Formula  Symmetry  Theory  Cohesive energy with spin-orbit coupling [eV/atom]
KBa2Nb3O10  P4/mmm  ML-DFT-r2SCAN  6.33